These calculated values have been blurred a little, so none is exact.

For a system consisting of P21/c SrBiO3(10-1) on F-43m CdSe(110), the approximate r²SCAN+rVV10 with HSE06 band edges conduction offset (film less substrate) is about 0.4 eV.
In this work, the conduction offset (film less substrate) for cubic NaCl (110) deposited on cubic SiGe (110) at the approximate r²SCAN+rVV10 with HSE06 band edges level is about 0.66 eV.
Modelling orthorhombic AlGaN2 (100) [wurtzite (11-20)] deposited on orthorhombic Gd3NbO7 (010) (remark: 4f levels left out) with approximate r²SCAN+rVV10 with HSE06 band edges, one finds that the conduction offset (film less substrate) is about 0.30 eV.
Entry for orthorhombic Li2PdO2 (001) deposited on cubic LaN (100): approximate r²SCAN+rVV10 with HSE06 band edges conduction offset (film less substrate) = 0.8 eV.
Applied to P42/nmc ZrO2(100) on Pna21 MgGeN2(010), approximate r²SCAN+rVV10 with HSE06 band edges gives the conduction offset (film less substrate) as -0.82 eV.
Within the approximate r²SCAN+rVV10 with HSE06 band edges approximation, the conduction offset (film less substrate) for cubic C (111) deposited on hexagonal LiNbO2 (0001) takes the value 0.49 eV.
The approximate r²SCAN+rVV10 with HSE06 band edges data give the conduction offset (film less substrate) for cubic SrTiO3 (110) deposited on orthorhombic HfGeTe4 (010) as 0.3 eV.
Method: approximate r²SCAN+rVV10 with HSE06 band edges; property: conduction offset (film less substrate); structure: cubic PbS (100) deposited on monoclinic XeF3 (11-1); value: about -0.6 eV.
Approximate r²SCAN+rVV10 with HSE06 band edges conduction offset (film less substrate) for cubic ZnGa2O4 (111) deposited on hexagonal InGaO3 (0001): about 2.1 eV.
Within the approximate r²SCAN+rVV10 with HSE06 band edges approximation, the conduction offset (film less substrate) for Fm-3m LuN(100) on P-3m1 La2O3(0001) takes the value about -1.3 eV.
